tetragonal BaPb2IF5 (P4/nmm) was studied in ML-DFT (r2SCAN), where its E_form equals -2.82 eV/atom.
rhombohedral Nb5La8C (R-3m) was studied in ML-DFT (r2SCAN), where its E_form equals 0.09 eV/atom.
trigonal InHf3Se6 (P-31m) was studied in ML-r²SCAN+rVV10, where its E_form equals -1.35 eV/atom.
Within ML-hybrid DFT (HSE06), tetragonal Cd2OS (I-42d) is found to have an E_form of -0.85 eV/atom.
Within ML-DFT (r2SCAN), tetragonal SZnGe2 (I41/a) is found to have an E_form of -0.26 eV/atom.
cubic ScMnOs2 (Fm-3m) was studied in ML-DFT (r2SCAN), where its E_form equals -0.19 eV/atom.
monoclinic In4Zn3Sn (Pc) was studied in ML-DFT (r2SCAN), where its E_form equals 0.06 eV/atom.
Within ML-r²SCAN+D4, Bi3CS2 (P-3m1) is found to have an E_form of -0.02 eV/atom.